Formula & Method & Interface energy [J m-2] \\
\hline
Fe5Si3–Ge(100) interface & ML-r2SCAN & 1.85 \\